Zn3WN4 in P-1; ML-DFT (r2SCAN); αV/3 at 300 K: 6.0 ppm/K
β-(Al0.75Ga0.25)2O3/β-Ga2O3 heterojunction, (001) orientation, at the in-plane lattice constant of β-Al1.25Ga0.75O3; an ML model of a dielectric-dependent hybrid with spin–orbit coupling (remark: this method failed a lab check); valence band offset of the first layer with respect to the second layer: -0.29 eV
CdSe2 (201) in Pa-3; ML-DFT (r2SCAN); surface energy σ: 0.37 J/m2
cesium strontium chloride (CsSrCl3) in P212121, (001) facet; ML-r2SCAN+rVV10; surface energy σ: 0.28 J/m2
Y9Mg4Np3In2N18 in Pmmn; ML-DFT (r2SCAN); effective hole mass: 3.8 m0
NiAl(110) on PdF4(100); ML-r2SCAN+rVV10 with HSE06 band edges (remark: this method failed a lab check); n-type barrier height: 0.98 eV
InAlP (In fraction 0.3125)/AlAs0.75P0.1875Sb0.0625 heterojunction, (001) orientation, at the in-plane lattice constant of GaAs; ML-HSE06 with spin–orbit coupling (remark: this method failed a lab check); valence band offset of the first layer with respect to the second layer: -0.37 eV
H-terminated diamond(001) with a PtGe overlayer; ML-DFT (r2SCAN); energy per unit interface area: 1.32 J/m2
amorphous Sn0.29Pb0.13Se0.58; ML-r2SCAN+rVV10 (remark: a learned potential made the glass); E: 25.1 GPa
amorphous scandium silicon tantalum oxynitride (Si/(Sc+Si+Ta) = 0.4, Ta/(Sc+Si+Ta) = 0.08, N/(N+O) = 0.14); ML-DFT (r2SCAN) (remark: a learned potential made the glass); ΔE_form: -3.01 eV atom⁻¹
gallium mononitride (GaN) in P63mc, Ag at the Ga position; an ML model of the study of a defect (r2SCAN, against HSE06's band edges) (remark: further charges may be stable); defect formation energy at mid-gap under the most favorable growth conditions: 5.72 eV
Fm-3m LaN(100) on P212121 BaSiO3(001); ML-r2SCAN+rVV10 (remark: this method failed a lab check); interfacial work of separation: 0.69 J/m2
VB2(10-12) on ZnAl2S4(110); ML-r2SCAN+rVV10 with HSE06 band edges (remark: this method failed a lab check); n-type barrier height: 1.02 eV
La6Sn2Te3Bi in C2/m; ML-r2SCAN+rVV10; E_f: -1.50 eV atom⁻¹
amorphous Ge0.16Se0.76S0.08; ML-r2SCAN+rVV10 (remark: a learned potential made the glass); E: 12.2 GPa
Al2ZnO4 in C2/m; ML-hybrid DFT (HSE06); high-frequency dielectric constant: 3.08
PdGe(011) on top of BaCeO3(001); ML-r2SCAN+rVV10 (remark: this method failed a lab check); interfacial work of separation: 1.24 J/m2
LaCuGa in Pnma, neutral Cu vacancy, Cu-rich; ML-DFT (r2SCAN); E_form: 0.71 eV
Tm5Ga4Ru2Pt3 in P4/mnc; ML-DFT (r2SCAN) (remark: 4f levels left out); estimated Eg: 0.00 eV
Zn2Te3O8 in C2/m; ML-DFT (r2SCAN); effective hole mass: 2.64 m0
ScGaGe2 in Cmcm; ML-DFT (r2SCAN); estimated Eg: 0.00 eV
La3CuSiSe7 in P63, Ga on Si's site; ML-r2SCAN+rVV10 with HSE06 band edges (remark: further charges may be stable); ε(0/−) − Ev: 0.15 eV
Mo(110) on W-ended W2B(001) (CuAl2 structure); ML-r2SCAN+rVV10 (remark: this method failed a lab check); interfacial work of separation: 5.97 J/m2
Y2TeO6 in P212121, (012) surface, from the bulk band edges; ML-DFT (r2SCAN); ionization energy: 7.09 eV
Al0.375Ga0.625As0.875Sb0.125/GaAs heterojunction, (001) orientation, at the in-plane lattice constant of GaAs; ML-HSE06 with spin–orbit coupling (remark: this method failed a lab check); conduction band offset of the second layer with respect to the first layer: -0.29 eV
CoSnSb in Pmn21; ML-DFT (r2SCAN); unscreened plasma frequency: 3.30 eV
Bi(0001) in contact with scheelite-type PbWO4(101); ML-r2SCAN+rVV10 (remark: this method failed a lab check); interfacial work of separation: 0.27 J/m2
Pb8C3Se2 in C2/m, (310) surface; ML-DFT (LDA); surface energy σ: 0.36 J/m2
La6Au2Zn in Immm; ML-DFT (r2SCAN); estimated Eg: 0.00 eV
amorphous La31Y31Sc19Zr19 oxide; ML-r2SCAN+rVV10 (remark: a learned potential made the glass); E: 108 GPa
LiMnRu14Pt4Rh4 in I4mm; ML-DFT (r2SCAN); E_f: -0.04 eV atom⁻¹
Sr2SiO4 in C2; ML-DFT (r2SCAN); high-frequency dielectric constant: 2.98